{"formula": "amorphous Ge43Sb22Se35 (at.%)", "xc": "an ML model of a learned potential", "specific mass [g cm⁻³]": 5.05}
{"formula": "tetragonal KMgAs", "sg": "P4/nmm", "xc": "ML-r²SCAN", "directionally averaged lattice thermal conductivity κl at 300 K for a monoisotopic composition (Peierls–Boltzmann equation, r2SCAN) [W/m-K]": 4.4}